Rough figures, taken from calculations and perturbed at random.

The approximate r²SCAN functional places the interfacial segregation energy relative to bulk Si0.75Ge0.25 for Br in an interfacial interstitial site of the Si-on-Si0.75Ge0.25(001) heterostructure (1.66×10¹⁴ atoms/cm²) (remark: the alloy is an ordered stand-in) at about 0.06 eV.
Approximate r²SCAN interfacial segregation energy relative to bulk GaN for the chlorine interstitial at the interface between In0.25Ga0.75N and the GaN(0001) substrate (2.85×10¹⁴ atoms/cm²): -1.15 eV.
We consider a substitutional Zn impurity (Al or Ga site) at the Al0.25Ga0.75N/GaN(0001) interface (2.85×10¹⁴ atoms/cm²), for which the approximate r²SCAN interfacial segregation energy relative to bulk GaN is 0.05 eV.
Estimated interfacial segregation energy relative to bulk In0.5Ga0.5P for Cu as an interstitial at the interface of In0.5Al0.5P on In0.5Ga0.5P(001) (0.78×10¹⁴ per cm²) (approximate r²SCAN): about -0.1 eV.
The approximate r²SCAN number for the dopant segregation energy (interface minus Ge bulk) of the Si0.5Ge0.5/Ge(001) heterojunction with an interfacial Ge or Si atom replaced by Te (0.78×10¹⁴ atoms/cm²) (remark: the alloy is an ordered stand-in) is about -0.3 eV.
In this work, the dopant segregation energy (interface minus Si bulk) for H as an interstitial at the interface of Si0.5Ge0.5 on Si(110) (0.6×10¹⁴ per cm²) (remark: the alloy is an ordered stand-in) at the approximate r²SCAN level is 0.0 eV.
As for substitutional Pb on Ge or Si sites at the Si0.5Ge0.5/Si(111) interface (1.95×10¹⁴ atoms/cm²) (remark: the alloy is an ordered stand-in), the dopant segregation energy (interface minus Si bulk) with approximate HSE06 comes out at about -0.03 eV.
The predicted interfacial segregation energy relative to bulk GaAs for a substitutional Si impurity (Al or Ga site) at the AlAs/GaAs(001) interface (1.56×10¹⁴ atoms/cm²), using approximate r²SCAN, is 0.0 eV.
The interfacial segregation energy relative to bulk Si0.75Ge0.25 that approximate r²SCAN assigns to substitutional Te on Ge or Si sites at the Si0.75Ge0.25/Si(110) interface (1.19×10¹⁴ atoms/cm²) (remark: the alloy is an ordered stand-in) is 0.01 eV.
As for the Al0.25Ga0.75As/GaAs(001) heterojunction with an interfacial N_As defect (0.78×10¹⁴ atoms/cm²), the interfacial segregation energy relative to bulk GaAs with approximate r²SCAN comes out at -0.3 eV.
[approximate r²SCAN] The dopant segregation energy (interface minus Ge bulk) for interstitial O at the Ge/Si(111) interface (1.95×10¹⁴ atoms/cm²) is -1.4 eV.
The approximate r²SCAN value of the dopant segregation energy (interface minus Si bulk) for substitutional Se on Ge or Si sites at the Si0.5Ge0.5/Si(111) interface (0.65×10¹⁴ atoms/cm²) (remark: the alloy is an ordered stand-in) is 0.0 eV.
